Estimates for ideal, clean interfaces

formula  functional  remark  ideal work of separation [J/m2]
cubic SmRh(110)/hexagonal Ru<sub>2</sub>B<sub>3</sub>(10-12)  ML-estimated r2SCAN+rVV10  -  3.7
Pt<sub>3</sub>Sn(111)/PtSi(011) interface  ML-estimated r2SCAN+rVV10  this method has passed no lab check, and failed one on pairs that react  2.9
P6/mmm YB2(11-20) on P4/mmm TiAlN2(110) [rock salt (100)]  ML-estimated r2SCAN+rVV10  -  2
cubic V(110)/hexagonal NiSb(0001)  ML-estimated r2SCAN+rVV10  -  4.3
Im-3m Na(110) on P213 ZrOS(110)  ML-estimated r2SCAN+rVV10  this method failed a lab check: work of separation  1
tetragonal In(110)/rhombohedral PtCoO<sub>2</sub>(0001)  ML-estimated r2SCAN+rVV10  -  4.2
P63/mmc Nb4AlC3(0001) on I41/amd Sn(101)  ML-estimated r2SCAN+rVV10  -  3.1
rhombohedral PdCoO<sub>2</sub>(0001)/cubic SiGe(110)  ML-estimated r2SCAN+rVV10  this method failed a lab check: work of separation  4.4
hexagonal Ta<sub>2</sub>AlC(0001)/cubic Ir(100)  ML-estimated r2SCAN+rVV10  -  7.4
tetragonal CuAlS<sub>2</sub>(103)/tetragonal Ba<sub>4</sub>Sb<sub>2</sub>O(101)  ML-estimated r2SCAN+rVV10  -  1.5
hexagonal Ti(10-10)/cubic LaH<sub>2</sub>(111)  ML-estimated r2SCAN+rVV10  -  2.1
cubic NbC(100)/cubic PtIn<sub>2</sub>(111)  ML-estimated r2SCAN+rVV10  -  1.4
P63/mmc Ti2AlN(0001) on Fm-3m DyH2(110)  ML-estimated r2SCAN+rVV10  -  2.2
cubic LiTl(100)/tetragonal Ba<sub>2</sub>SnO<sub>4</sub>(001)  ML-estimated r2SCAN+rVV10  this method failed a lab check: work of separation  1
I4/mmm Rb2CaH4(001) on Fm-3m SrS(100)  ML-estimated r2SCAN+rVV10  -  0.5
orthorhombic TiGe<sub>2</sub>(010)/cubic C(111)  ML-estimated r2SCAN+rVV10  this method failed a lab check: work of separation  4.5
tetragonal SrZnF<sub>4</sub>(112)/cubic CaF<sub>2</sub>(111)  ML-estimated r2SCAN+rVV10  -  1.1
cubic LaH<sub>2</sub>(111)/tetragonal Nb<sub>5</sub>Se<sub>4</sub>(110)  ML-estimated r2SCAN+rVV10  -  1.3
La(001)/B<sub>2</sub>O<sub>3</sub>(01−11) interface  ML-estimated r2SCAN+rVV10  this method failed a lab check: a work of adhesion's change between two substrates  0.9
hexagonal PdTe(0001)/tetragonal ZrO<sub>2</sub>(100)  ML-estimated r2SCAN+rVV10  this method failed a lab check: work of separation  1.1
Pd(001)/YPO<sub>4</sub>(100) interface  ML-estimated r2SCAN+rVV10  this method failed a lab check: a work of adhesion's change between two substrates  0.9
cubic VIr<sub>3</sub>(110)/rhombohedral CaCN<sub>2</sub>(01-12)  ML-estimated r2SCAN+rVV10  this method failed a lab check: work of separation  1.7
trigonal CaSb<sub>2</sub>O<sub>6</sub>(10-12)/orthorhombic GeAsSe(001)  ML-estimated r2SCAN+rVV10  -  0.3
Ni(001) on OsB2(110) (ruthenium diboride structure)  ML-estimated r2SCAN+rVV10  this method has passed no lab check, and failed one on pairs that react  4.3